# A fitted model's guesses for materials that may not exist (not first-principles results)

BaTa6O16 (Cm), at 300 K; ML-DFT-r2SCAN; isotopically pure lattice thermal conductivity: 2.7 W m⁻¹ K⁻¹
Mn₃In₃SnSbO₁₂ (#146), evaluated at temperature T = 300 K; ML-r²SCAN+U; isotopically pure lattice thermal conductivity: 7 W m⁻¹ K⁻¹
Y₄InMoN₇ (#2), evaluated at temperature T = 300 K; ML-DFT-r2SCAN; isotopically pure lattice thermal conductivity: 4 W m⁻¹ K⁻¹
Ca₃Cd₅Pt₃I₂₆ (#8), evaluated at temperature T = 300 K; ML-r²SCAN+rVV10; isotopically pure lattice thermal conductivity: 0.29 W m⁻¹ K⁻¹
ordered In₀.₂₅Ga₁.₇₅O₃ (#2), evaluated at temperature T = 300 K; ML-DFT-r2SCAN; isotopically pure lattice thermal conductivity: 11 W m⁻¹ K⁻¹
BiOsO₄ (#63); ML-DFT-r2SCAN; mean κ_lat at 300 K with no phonon–isotope scattering (r2SCAN phonon BTE): 5 W m⁻¹ K⁻¹
K₂GdSe₅S (#2); ML-DFT-r2SCAN; mean κ_lat at 300 K with no phonon–isotope scattering (r2SCAN phonon BTE): 0.7 W m⁻¹ K⁻¹
Mn(AsO₄)Br (#2), evaluated at temperature T = 300 K; ML-r²SCAN+U; isotopically pure lattice thermal conductivity: 3 W m⁻¹ K⁻¹
Li₄RuH₆ (#167), evaluated at temperature T = 300 K; ML-DFT-r2SCAN; isotopically pure lattice thermal conductivity: 3 W m⁻¹ K⁻¹
Cd₂ZnSeTe₂ (#36), evaluated at temperature T = 300 K; ML-DFT-r2SCAN; isotopically pure lattice thermal conductivity: 4 W m⁻¹ K⁻¹
MgSi₆N₈ (#44), evaluated at temperature T = 300 K; ML-DFT-r2SCAN; isotopically pure lattice thermal conductivity: 60 W m⁻¹ K⁻¹
Ca₃CdS₄ (#215), evaluated at temperature T = 300 K; ML-r²SCAN+rVV10; isotopically pure lattice thermal conductivity: 5 W m⁻¹ K⁻¹
TlCr₃O₈ (#12), evaluated at temperature T = 300 K; ML-DFT-r2SCAN; isotopically pure lattice thermal conductivity: 1.2 W m⁻¹ K⁻¹
CdAlSbSe (#160), evaluated at temperature T = 300 K; ML-r²SCAN+rVV10; isotopically pure lattice thermal conductivity: 9 W m⁻¹ K⁻¹
LuDyS₃ (#62), temperature: 300; ML-DFT-r2SCAN; mean κ_lat at 300 K with no phonon–isotope scattering (r2SCAN phonon BTE): 1.6 W m⁻¹ K⁻¹
La₂ThS₅ (#62), evaluated at temperature T = 300 K; ML-r²SCAN+rVV10; isotopically pure lattice thermal conductivity: 2.4 W m⁻¹ K⁻¹
O₈Sn (#5); ML-r²SCAN+rVV10; mean κ_lat at 300 K with no phonon–isotope scattering (r2SCAN phonon BTE): 1.9 W m⁻¹ K⁻¹
BeLu₂O₄ (#62); ML-DFT-r2SCAN; mean κ_lat at 300 K with no phonon–isotope scattering (r2SCAN phonon BTE): 6 W m⁻¹ K⁻¹
BaSrZnTe₃ (#62), temperature: 300; ML-r²SCAN+rVV10; mean κ_lat at 300 K with no phonon–isotope scattering (r2SCAN phonon BTE): 1.0 W m⁻¹ K⁻¹
ordered Mg₀.₇₅Zn₀.₂₅Te (#1); ML-DFT-r2SCAN; mean κ_lat at 300 K with no phonon–isotope scattering (r2SCAN phonon BTE): 9 W m⁻¹ K⁻¹
YSc₁₇Ir₆Se₉O₂₇ (#2), evaluated at temperature T = 300 K; ML-DFT-r2SCAN; isotopically pure lattice thermal conductivity: 5 W m⁻¹ K⁻¹
LiHgSi₃B₃O₁₂ (#2); ML-DFT-r2SCAN; mean κ_lat at 300 K with no phonon–isotope scattering (r2SCAN phonon BTE): 4 W m⁻¹ K⁻¹
Pt2TiO6 (P-31m); ML-DFT-r2SCAN; mean κ_lat at 300 K with no phonon–isotope scattering (r2SCAN phonon BTE): 22 W m⁻¹ K⁻¹
La₄MnOS₆ (#8), evaluated at temperature T = 300 K; ML-DFT-r2SCAN; isotopically pure lattice thermal conductivity: 0.8 W m⁻¹ K⁻¹
GdTeI (#65); ML-r²SCAN+D4; mean κ_lat at 300 K with no phonon–isotope scattering (r2SCAN phonon BTE): 1.7 W m⁻¹ K⁻¹
Rb₂LiAl₃F₁₂ (#11), evaluated at temperature T = 300 K; ML-DFT-r2SCAN; isotopically pure lattice thermal conductivity: 1.6 W m⁻¹ K⁻¹
YAl₄N₅ (#160), temperature: 300; ML-DFT-r2SCAN; mean κ_lat at 300 K with no phonon–isotope scattering (r2SCAN phonon BTE): 43 W m⁻¹ K⁻¹
Rb3NbSe4 (Pnma), at 300 K; ML-r²SCAN+rVV10; isotopically pure lattice thermal conductivity: 0.30 W m⁻¹ K⁻¹
Ba2NiNbO6 (I4/mmm), at 300 K; ML-r²SCAN+U; isotopically pure lattice thermal conductivity: 6 W m⁻¹ K⁻¹
HfBeSn₆S₃N₈ (#164); ML-DFT-r2SCAN; mean κ_lat at 300 K with no phonon–isotope scattering (r2SCAN phonon BTE): 16 W m⁻¹ K⁻¹
Ca3Sb2Te2S4 (R-3m), temperature: 300; ML-DFT-r2SCAN; mean κ_lat at 300 K with no phonon–isotope scattering (r2SCAN phonon BTE): 2.2 W m⁻¹ K⁻¹
CaNi₄O₅ (#115), temperature: 300; ML-DFT-r2SCAN; mean κ_lat at 300 K with no phonon–isotope scattering (r2SCAN phonon BTE): 16 W m⁻¹ K⁻¹